# Values estimated by a neural network (not first-principles results)

| formula | space group | system | functional | remark | result |
|---|---|---|---|---|---|
| BaZrO3/Ba0.5Sr0.5TiO3 on LaAl0.25Sc0.75O3(001) | - | - | an ML model of a dielectric-dependent hybrid + SOC | this method failed a lab check | conduction band lineup (Ba0.5Sr0.5TiO3 measured from BaZrO3) -1.28 eV |
| Cr1 K1 O3 Rb1 | P-1 | - | ML-r2SCAN+U | - | CBM effective mass 7.8 m_e |
| tetragonal LaCuOSe (102)/cubic AlP (110) interface, coincidence cell 2 | - | - | ML-r2SCAN+rVV10 with HSE06 band edges | - | valence band lineup (LaCuOSe measured from AlP) 0.54 eV |
| Eu2 N1 Ni1 | Cmcm | - | ML-r2SCAN | - | bulk resistivity at room temperature 42.0 μΩ cm |
| Ag1 Cl2 Se8 | Pbca | - | ML-r2SCAN+rVV10 | - | CBM effective mass 2.20 m_e |
| Be1 Pt4 S5 | I-4m2 | temperature: 300 | ML-r2SCAN | - | isotopically pure average lattice thermal conductivity at room temperature (r2SCAN, BTE) 48 W/m-K |
| BaSr7V4O18 | P-3c1 | - | ML-HSE06 | - | estimated band gap Eg 4.88 eV |
| 1T-TaSe2/1L GeS | - | - | ML-r2SCAN+rVV10 | - | work of adhesion W_adh for rigid separation 0.32 J m⁻² |